Estimated by a model fitted to DFT

ML-estimated r2SCAN+rVV10 run on orthorhombic SiS2 (100) with a trigonal GeO2 (10-10) overlayer finished: separation work = 0.75 J/m2
ML-estimated r2SCAN+rVV10 run on F-43m ZnSe(110) on Pm-3m UO3(110) finished: separation work = 0.83 J/m2
ML-estimated r2SCAN+rVV10 run on Pm-3m TmIn3(110) on I4/mmm In(101) finished: separation work = 1.44 J/m2
ML-estimated r2SCAN+rVV10 run on orthorhombic ZrGe (010) with an orthorhombic ZrSi2 (010) overlayer finished: separation work = 2.94 J/m2
ML-estimated r2SCAN+rVV10 run on orthorhombic Si2CN4 (100) with a hexagonal NbGe2 (10-10) overlayer (remark: this method failed a lab check: work of separation) finished: separation work = 1.75 J/m2
ML-estimated r2SCAN+rVV10 run on tetragonal TiAlN2 (110) [rock salt (100)] with a cubic SmRh (111) overlayer finished: separation work = 2.23 J/m2
ML-estimated r2SCAN+rVV10 run on orthorhombic Pb2OClF (010) with a cubic SiGe (110) overlayer finished: separation work = 0.74 J/m2
ML-estimated r2SCAN+rVV10 run on rhombohedral KErS2 (10-14) with a hexagonal Zr5Al3C (10-10) overlayer (remark: this method failed a lab check: work of separation) finished: separation work = 1.06 J/m2
ML-estimated r2SCAN+rVV10 run on cubic PrHg (110) with an orthorhombic TaB (010) overlayer finished: separation work = 3.17 J/m2
ML-estimated r2SCAN+rVV10 run on hexagonal MoN (10-10) with a W (110) (Im-3m) overlayer finished: separation work = 4.77 J/m2
ML-estimated r2SCAN+rVV10 run on cubic SnF3 (100) with a cubic TiC (100) overlayer (remark: this method failed a lab check: work of separation) finished: separation work = 0.7 J/m2
ML-estimated r2SCAN+rVV10 run on tetragonal Pa (110) with an orthorhombic MoGe2 (100) overlayer finished: separation work = 3.51 J/m2
ML-estimated r2SCAN+rVV10 run on Ni (111) in contact with Al2SiO5 (101) (andalusite structure) (remark: this method failed a lab check: a work of adhesion's change between two substrates) finished: ideal work of separation (W_sep) = 0.97 J/m2
ML-estimated r2SCAN+rVV10 run on P63/mmc NiSb(10-11) on Fm-3m Ba2MgWO6(100) (remark: this method failed a lab check: work of separation) finished: separation work = 1.33 J/m2
ML-estimated r2SCAN+rVV10 run on cubic GaP (110) with an orthorhombic CrB (021) overlayer (remark: this method failed a lab check: work of separation) finished: separation work = 3.27 J/m2
ML-estimated r2SCAN+rVV10 run on cubic AlP (110) with a hexagonal Ti3AlC2 (0001) overlayer (remark: this method failed a lab check: work of separation) finished: separation work = 2.98 J/m2
ML-estimated r2SCAN+rVV10 run on orthorhombic AlInN2 (010) [wurtzite (10-10)] with a rhombohedral MgPdF6 (01-12) overlayer finished: separation work = 1.35 J/m2
ML-estimated r2SCAN+rVV10 run on P4/mmm MnPt(110) on Pm-3m LaAlO3(110) (remark: this method failed a lab check: work of separation) finished: separation work = 1.61 J/m2
ML-estimated r2SCAN+rVV10 run on Cmcm ZrSi(001) on C2/m In2Ge2O7(110) (remark: this method failed a lab check: work of separation) finished: separation work = 2.26 J/m2
ML-estimated r2SCAN+rVV10 run on hexagonal PbI2 (0001) with a cubic Cu (111) overlayer (remark: this method failed a lab check: work of separation) finished: separation work = 0.42 J/m2
ML-estimated r2SCAN+rVV10 run on cubic Ni (100) with an orthorhombic PtGe (101) overlayer finished: separation work = 3.51 J/m2
ML-estimated r2SCAN+rVV10 run on cubic TbZn (111) with a hexagonal ZrB2 (0001) overlayer finished: separation work = 3.68 J/m2
ML-estimated r2SCAN+rVV10 run on cubic ZnSe (110) with a cubic Cu (111) overlayer (remark: this method failed a lab check: work of separation) finished: separation work = 1.13 J/m2
ML-estimated r2SCAN+rVV10 run on hexagonal NdGa2 (0001) with a rhombohedral Bi4Se3 (0001) overlayer finished: separation work = 2.38 J/m2